Estimates for ideal, clean interfaces

At the ML-predicted r²SCAN+rVV10 level, the interface between Ru(0001) and α-cristobalite-type SiO2(111) (remark: this method failed a lab check: a work of adhesion's change between two substrates) shows a separation work of 1.03 J m-2.
At the ML-predicted r²SCAN+rVV10 level, rhombohedral GeTe(11-20) grown on orthorhombic FeSe2(101) shows an ideal work of separation (W_sep) of 0.5 J m-2.
At the ML-predicted r²SCAN+rVV10 level, hexagonal Ti2InN(0001) grown on cubic LaRh2(110) shows an ideal work of separation (W_sep) of 4.3 J m-2.
According to ML-predicted r²SCAN+rVV10, P4/mmm PdHg(111) on P-6m2 NbN(10-10) has an ideal work of separation (W_sep) of 1.57 J m-2.
At the ML-predicted r²SCAN+rVV10 level, rhombohedral RbTmS2(0001) grown on orthorhombic YCuS2(001) shows an ideal work of separation (W_sep) of 0.52 J m-2.
At the ML-predicted r²SCAN+rVV10 level, cubic LaRh2(111) grown on face-centered cubic Al(111) shows an ideal work of separation (W_sep) of 3.71 J m-2.
At the ML-predicted r²SCAN+rVV10 level, the interface between Mo(110) and TaSi2(0001) (remark: this method has passed no lab check, and failed one on pairs that react) shows a separation work of 4.88 J m-2.
According to ML-predicted r²SCAN+rVV10, hexagonal TaSi2(10-11) grown on monoclinic Ta6S(001) has an ideal work of separation (W_sep) of 5.01 J m-2.
According to ML-predicted r²SCAN+rVV10, P-3c1 Mg4Ta2O9(0001) on Fm-3m ThO2(111) has an ideal work of separation (W_sep) of 0.86 J m-2.
At the ML-predicted r²SCAN+rVV10 level, cubic TiN(100) grown on t-HfO2(100) (remark: this method failed a lab check: work of separation) shows an ideal work of separation (W_sep) of 1.56 J m-2.
At the ML-predicted r²SCAN+rVV10 level, trigonal SrZn2P2(0001) grown on B3 BeTe(111)A shows an ideal work of separation (W_sep) of 0.96 J m-2.
According to ML-predicted r²SCAN+rVV10, I4/mcm Ni2B(110) on R-3m Sr2NI(0001) (remark: this method failed a lab check: work of separation) has an ideal work of separation (W_sep) of 0.59 J m-2.
At the ML-predicted r²SCAN+rVV10 level, cubic YB12(111) grown on cubic YMg(100) shows an ideal work of separation (W_sep) of 4.32 J m-2.
According to ML-predicted r²SCAN+rVV10, body-centered cubic Ta(110) grown on tetragonal AgYTe2(001) (remark: this method failed a lab check: work of separation) has an ideal work of separation (W_sep) of 1.9 J m-2.
According to ML-predicted r²SCAN+rVV10, cubic RbBr(110) grown on rhombohedral KLaTe2(10-14) has an ideal work of separation (W_sep) of 0.29 J m-2.
According to ML-predicted r²SCAN+rVV10, Fm-3m Rh(110) on F-43m ZnSe(111)B (remark: this method failed a lab check: work of separation) has an ideal work of separation (W_sep) of 2.01 J m-2.